Surrogate-model predictions

- monoclinic zirconium dioxide, W interstitial migration, q = +4: ML-estimated r2SCAN migration barrier 2.48 eV
- polar orthorhombic hafnia, W interstitial migration, q = +3: ML-predicted r2SCAN migration barrier 2.93 eV
- ZnTe [F-43m], Fe migration by the vacancy mechanism, zinc-blende, on Zn's site, paired with a vacancy of Zn, charge 0: surrogate r2SCAN migration barrier 1.44 eV
- ordered ferroelectric Hf0.5Zr0.5O2, Fe interstitial migration, q = +3: ML-r2SCAN migration barrier 2.39 eV
- diamond-cubic silicon, vacancy-mediated Br diffusion on the Si sublattice, q = -1: ML-r2SCAN migration barrier 1.86 eV
- wurtzite aluminum nitride, Re interstitial migration, q = 0: ML-estimated HSE06 migration barrier 1.63 eV
- wurtzite gallium nitride, Zn interstitial migration, q = 0: estimated HSE06 migration barrier 0.75 eV
- β-gallium(III) oxide, W interstitial migration, q = +4: ML-r2SCAN migration barrier 1.31 eV
- corundum aluminum oxide, N interstitial migration, q = +1: ML-estimated HSE06 migration barrier 2.76 eV
- zinc-blende cadmium telluride, Ge interstitial migration, q = +2: surrogate r2SCAN migration barrier 0.77 eV
- bixbyite yttria, vacancy-mediated I diffusion on the O sublattice, q = +3: ML-predicted r2SCAN migration barrier 2.07 eV
- rock-salt tantalum carbide, vacancy-mediated Na diffusion on the C sublattice: estimated r2SCAN migration barrier 3.8 eV
- cuprite copper(I) oxide, Ti interstitial migration, q = 0: ML-r2SCAN migration barrier 0.4 eV
- 4H-silicon carbide, Nb interstitial migration, q = +4: ML-estimated r2SCAN migration barrier 2.29 eV
- GaAs [F-43m], W migration by the interstitial mechanism, zinc-blende, charge +3: ML-estimated r2SCAN migration barrier 1.61 eV
- fluorite-type cobalt disilicide, vacancy-mediated Sn diffusion on the Si sublattice: estimated r2SCAN migration barrier 2.15 eV
- rutile tin dioxide, Re interstitial migration, q = +2: estimated r2SCAN migration barrier 1.28 eV
- AlAs [F-43m], P migration by the interstitial mechanism, zinc-blende, charge 0: ML-estimated r2SCAN migration barrier 0.91 eV
- zinc-blende gallium phosphide, Ca interstitial migration, q = +2: ML-predicted HSE06 migration barrier 1.52 eV
- zinc-blende ZnS, Pt interstitial migration, q = +2: ML-estimated HSE06 migration barrier 0.98 eV
- orthorhombic yttrium fluoride, vacancy-mediated S diffusion on the F sublattice, q = 0: surrogate HSE06 migration barrier 1.14 eV
- diamond-cubic germanium, Sb interstitial migration, q = 0: ML-r2SCAN migration barrier 0.64 eV
- HfSiO4 [I41/amd], Co migration by the interstitial mechanism, zircon-type, charge +2: surrogate r2SCAN migration barrier 0.54 eV